formula; symmetry; case; functional; remark; result
AcHO; P6_3/mmc; -; ML-r²SCAN; without LO-TO splitting; highest phonon wavenumber at q = 0 (without LO–TO splitting) 1022 cm^-1
GaAlTb2O6; C222; (010)-oriented surface; ML-r2SCAN+rVV10; -; surface energy γ 1.9 J m-2
InF3 (10-14) contacted by TiN (100); -; -; ML-r2SCAN+rVV10 with HSE06 band edges; this method failed a lab check; n-SBH 0.5 eV
amorphous Si14Ge7Te79; -; -; ML-r2SCAN+D3; a learned potential made the glass; formation energy 0.1 eV per atom
I-42m Cu2WS4(001) on Im-3m Mo(110), fit 2; -; -; ML-r2SCAN+rVV10; this method failed a lab check; separation work 2.0 J m-2
Xe (111) on top of RbPrSe2 (0001); -; -; ML-r2SCAN+rVV10; this method failed a lab check; separation work 0.1 J m-2
PtZr2Si2; C2/m; (001)-oriented surface; ML-r²SCAN; -; surface energy γ 1.8 J m-2
OsBrCl; P21/c; -; ML-r2SCAN+rVV10; -; bulk elastic modulus 26 GPa
lithium dysprosium double tungstate; P2/c; -; ML-r²SCAN; -; modulus of rigidity (G) 38 GPa
amorphous Fe64Zr15P15Ni6; -; -; ML-r²SCAN; a learned potential made the glass; mass density 7.1 g/cc
amorphous Mg35Hf33Al25Ti7 oxide; -; -; ML-r2SCAN+rVV10; a learned potential made the glass; formation energy -3.3 eV per atom
I4/mmm TiAl3(112) on Pnma NaMgF3(001); -; -; ML-r2SCAN+rVV10 with HSE06 band edges; this method failed a lab check; n-SBH 2.5 eV
Cu6YO8Br; Fm-3m; -; ML-r²SCAN; -; modulus of rigidity (G) 57 GPa
W2Ca3O3N4; Cmc2_1; (010)-oriented surface; ML-r²SCAN; -; surface energy γ 1.0 J m-2
β-Al0.5Ga1.5O3/β-Al1.25In0.25Ga0.5O3 on β-Al1.5Ga0.5O3(010); -; -; an ML model of a dielectric-dependent hybrid + spin-orbit coupling; this method failed a lab check; conduction band discontinuity ΔEc (positive if higher in β-Al1.25In0.25Ga0.5O3) 0.2 eV
glassy SrLaOxNy (Sr:La = 79:21, O:N = 80:20); -; -; ML-r2SCAN+rVV10; a learned potential made the glass; mass density 4.7 g/cc
MgSe2 (100) contacted by Ta2C (0001); -; -; ML-r2SCAN+rVV10 with HSE06 band edges; this method failed a lab check; n-SBH 1.5 eV
Sr2MgN3; Cmce; -; ML-r²SCAN; without LO-TO splitting; highest phonon wavenumber at q = 0 (without LO–TO splitting) 1329 cm^-1
In5S5Cl; P2_1/m; -; ML-r²SCAN; without LO-TO splitting; highest phonon wavenumber at q = 0 (without LO–TO splitting) 326 cm^-1
copper; -; single selenium impurity atom; ML-r²SCAN; -; E_sol relative to the pure solute element 0.7 eV
Na3NiCO7As; P2_1/m; -; ML-r2SCAN+U; -; bulk elastic modulus 67 GPa
barium selenite; P2_1/c; (10-1)-oriented surface, from the bulk band edges; ML-HSE; -; valence band maximum below the vacuum level 6.8 eV
Li3Sn(PO4)4; Pm; -; ML-r²SCAN; -; bulk elastic modulus 36 GPa
MoSc; Fd-3m; (221)-oriented surface; ML-r²SCAN; -; E_vac − EF 3.3 eV
β-Al0.75In0.25GaO3/β-Al1.5Ga0.5O3 on β-Ga2O3(−201); -; -; an ML model of a dielectric-dependent hybrid + spin-orbit coupling; this method failed a lab check; conduction band discontinuity ΔEc (positive if higher in β-Al1.5Ga0.5O3) 0.7 eV
Al2Fe5Si; I4/mmm; (101)-oriented surface; ML-r²SCAN; -; surface energy γ 2.1 J m-2
amorphous La77Mo23; -; -; ML-r²SCAN; "a learned potential made the glass; the modulus is about 15% above a fully relaxed glass's"; Young's modulus (Y) 30 GPa
Y3Zr5Ga2C5Br; R3m; -; ML-r²SCAN; -; modulus of rigidity (G) 84 GPa
CdMgSe2; P3m1; Se-site F, growth conditions giving the lowest defect formation energy; ML-r2SCAN+rVV10 with HSE06 band edges; further charges may be stable; formation energy (EF = Eg/2) 1.1 eV
ScZrGe2BO9; Pnc2; -; ML-r²SCAN; -; heat of formation -2.7 eV per atom
glassy Zn0.91Si0.09O1.09; -; -; ML-r2SCAN+rVV10; a learned potential made the glass; formation energy -1.7 eV per atom
WBe4N4; P2_1; (10-1)-oriented surface, from the bulk band edges; ML-r²SCAN; -; valence band maximum below the vacuum level 3.9 eV